Estimates, from a fitted model

HfCl2 is known to have a room-temperature ML-estimated formation enthalpy per atom of -1.8 eV/atom.
Pr2Mn3Pd9P7 (P-6) is known to have a room-temperature ML-estimated shear wave velocity of 2.5 km/s.
Bi1.87Pb0.13Pd is known to have a room-temperature ML-estimated Debye temperature θ_D of 138 K.
ZrCr3 is known to have a room-temperature ML-estimated formation enthalpy per atom of -0.07 eV/atom.
Ba2Rh0.2Yb0.8NbCe0.018O6.036 is known to have a room-temperature ML-estimated relative permittivity of 28.
K3Re2Ag4Cl15 is known to have a room-temperature ML-estimated Debye temperature θ_D of 117 K.
LiV2BiO7 is known to have a room-temperature ML-estimated band gap of 2.7 eV.
CaEu2Sb2 is known to have a room-temperature ML-estimated Debye temperature θ_D of 209 K.
ZnH7PC2O8 is known to have a room-temperature ML-estimated band gap of 5.8 eV.
Sc2Ge13Ir4 is known to have a room-temperature ML-estimated Debye temperature θ_D of 267 K.
CsYO2 is known to have a room-temperature ML-estimated Debye temperature θ_D of 329 K.
Hf3InGeH9C5 is known to have a room-temperature ML-estimated shear modulus of 21.8 gigapascals.